Rough figures, taken from calculations and perturbed at random.

If approximate r²SCAN is used for Zr interstitial migration in β-gallium sesquioxide (+4 charge state) (remark: In r2SCAN a form with the displaced host atom further from the guest, or the host further rearranged, lies up to 0.2 eV below the lowest compact form), the resulting migration barrier E$_m$ in the [0 1 0] direction is 1.05 eV.
Property: three-dimensional migration energy; system: H interstitial migration in zircon-type hafnium(IV) silicate (-1 charge state); approximate r²SCAN value: about 0.85 eV.
For a defect pair of N on the O site and Cl on the O site in wurtzite zinc monoxide (P6$_3$mc), the approximate HSE association energy (energy cost of separating the pair) for neutral pair from neutral constituents is about 1.82 eV.
The electron injection barrier shift obtained with approximate HSE06 + spin-orbit coupling for the As_Si defect coordinated to 1 Ti and 4 Si at site 4 in plane 2 of Si/a-Ti$_{0.62}$Si$_{0.38}$ junction sample 2 is about 0.00 eV.
We consider a Σ13(134) grain boundary in copper with one carbon atom occupying interstice 1 and another replacing the host atom at the compressed site, for which the approximate r2SCAN (Ansatz, on a learned potential's structure, mesh ang: 48) segregation energy per defect is about -1.15 eV.
If you need the lowest obtained energy ΔE$_{min}$ at 4.43 Å defect spacing and charge -2, measured from the closest-pair configuration for a defect pair of N on the O site and Al on the Hf site in ordered Hf$_{0.5}$Zr$_{0.5}$O$_2$ (Pc, ordered mixed crystal), approximate r²SCAN gives about -0.23 eV.
Modelling InAs/GaAs0.3125Sb0.6875 on InAs(001) with approximate HSE06 + spin-orbit coupling, one finds that the CBO (GaAs$_{0.3125}$Sb$_{0.6875}$ − InAs) is about 0.41 eV.
We consider a defect pair of a P vacancy defect and Cd on the In site in zinc-blende indium monophosphide, for which the approximate HSE metastable ε(+/0) − E$_v$ is 0.44 eV.
In this work, the E$_c$ − ε(+/0) for Y on Al's site next to Y on Al's site in alpha-Al2O3 (R-3c) at the approximate HSE level is 7.32 eV.
Method: approximate HSE; property: band offset shift (In$_{0.25}$Ga$_{0.75}$As − GaAs); structure: In$_{0.25}$Ga$_{0.75}$As on GaAs(001) with H incorporated interstitially at the interface (impurity sheet density 1.56×10¹⁴ cm⁻²); value: about -0.04 eV.
With approximate HSE, the three-dimensional migration energy for As interstitial migration in fluorite-type calcium difluoride (+3 charge state) (remark: 3 of the search's elastic bands or relaxations gave no result, which could hide a lower path; r2SCAN's barrier changed by -0.37 eV from the smaller supercell to the larger, so it may not be converged in the cell's size; The lowest form's or the saddle's largest moves, in the smaller cell and then in HSE06, add up to over 0.8 Å, so HSE06's value is less sure) is 1.94 eV.
Approximate r2SCAN (Ansatz, on a learned potential's structure, grain ang: 15, mesh ang: 32, relaxed ang: 10) segregation energy per defect for the Cu Σ5(210) grain boundary with S at both interstitial site 1 and the loose substitutional site: about -1.22 eV.
For a Σ5(210) rhodium grain boundary with co-segregated interstitial sulfur (site 1) and interstitial boron (site 2), the segregation energy per defect at the approximate r2SCAN (Ansatz, on a learned potential's structure, coarse mesh) level of theory is about -0.9 eV.
For reference, the approximate HSE association energy (energy cost of separating the pair) for neutral pair from neutral constituents for a defect pair of interstitial F and Mo on the In site in bixbyite diindium trioxide (Ia$\bar{3}$) (remark: F_i can rearrange into a lower defect) is 2.25 eV.
Turning to a defect pair of Ca on the Al site and Ca on the Al site in wurtzite aluminium nitride (P6$_3$mc), the approximate HSE association energy (energy cost of separating the pair) for E$_F$ at midgap amounts to -0.7 eV.
In the approximate HSE description of a defect pair of interstitial H and a Sb substitutional in diamond cubic elemental silicon, the metastable ε(2+/+) − E$_v$ is about 1.12 eV.
Question: For Al0.5625Ga0.4375As/In0.625Ga0.375P on GaAs(001), what is the VBO (Al$_{0.5625}$Ga$_{0.4375}$As − In$_{0.625}$Ga$_{0.375}$P) in approximate HSE06 + spin-orbit coupling? Answer: -0.13 eV.
